A fitted model's guesses for materials that may not exist:

Calculations on ScZn2Fe8N10 (No. 160) with ML-r²SCAN yield a lead of parallel spins over the best other order of -389 meV per magnetic atom.
With ML-r²SCAN, we obtain for Zr4MgNi3 (No. 6) a lead of parallel spins over the best other order of 1 meV per magnetic atom.
With ML-r²SCAN+U, we obtain for Mn2CoGeW2O11 (No. 2) a lead of parallel spins over the best other order of -8 meV per magnetic atom.
With ML-r²SCAN+rVV10, we obtain for Th3IrTe2 (No. 123) a lead of parallel spins over the best other order of 1 meV per magnetic atom.
Calculations on Fe2CuGe3 (No. 65) with ML-r²SCAN yield a lead of parallel spins over the best other order of -27 meV per magnetic atom.
Calculations on TlMnTc2O8 (No. 12) with ML-r²SCAN yield a lead of parallel spins over the best other order of 5 meV per magnetic atom.
With ML-r²SCAN, we obtain for NdCaCu4F7 (F-43m) (remark: 4f moments left out) a lead of parallel spins over the best other order of 1 meV per magnetic atom.
With ML-r²SCAN, we obtain for Ba6MnSbN2 (P-6m2) a lead of parallel spins over the best other order of -42 meV per magnetic atom.
With ML-r²SCAN+U+rVV10, we obtain for Cs2NaBiAl2V8Si14O46 (No. 1) a lead of parallel spins over the best other order of -4 meV per magnetic atom.
With ML-r²SCAN, we obtain for NbCoOs (No. 74) a lead of parallel spins over the best other order of -1 meV per magnetic atom.
Calculations on AgUCl6 (P2) with ML-r²SCAN+rVV10 yield a lead of parallel spins over the best other order of -2 meV per magnetic atom.
With ML-r²SCAN, we obtain for Ag8Mn3Ga4RhF28 (P1) a lead of parallel spins over the best other order of -2 meV per magnetic atom.
Calculations on Gd2TaO5 (No. 8) with ML-r²SCAN yield a lead of parallel spins over the best other order of -7 meV per magnetic atom.
Calculations on MgMn(BO3)2 (No. 2) with ML-HSE06 yield a lead of parallel spins over the best other order of -4 meV per magnetic atom.
Calculations on CoLaO3 (R-3) with ML-r²SCAN+U yield a lead of parallel spins over the best other order of -8 meV per magnetic atom.
Calculations on Ni5Fe6S14 (No. 65) with ML-r²SCAN yield a lead of parallel spins over the best other order of -173 meV per magnetic atom.
With ML-r²SCAN+rVV10, we obtain for SrFe5Ni15GeIr (No. 156) a lead of parallel spins over the best other order of 6 meV per magnetic atom.
Calculations on Ba2SrNi3 (No. 146) with ML-r²SCAN+rVV10 yield a lead of parallel spins over the best other order of -1 meV per magnetic atom.
Calculations on Eu2O2Br (C2/m) with ML-r²SCAN yield a lead of parallel spins over the best other order of 7 meV per magnetic atom.
Calculations on Na4FeGe2S7 (No. 5) with ML-r²SCAN yield a lead of parallel spins over the best other order of -2 meV per magnetic atom.
With ML-r²SCAN, we obtain for Fe6AuRh5 (No. 71) a lead of parallel spins over the best other order of 48 meV per magnetic atom.
With ML-r²SCAN, we obtain for Nb12Cu9Ge4Pd15 (No. 47) a lead of parallel spins over the best other order of 0 meV per magnetic atom.
With ML-r²SCAN+rVV10, we obtain for ZnMnS2 (No. 156) a lead of parallel spins over the best other order of -127 meV per magnetic atom.
With ML-r²SCAN+U, we obtain for Tl2MnSiO4 (No. 121) a lead of parallel spins over the best other order of -5 meV per magnetic atom.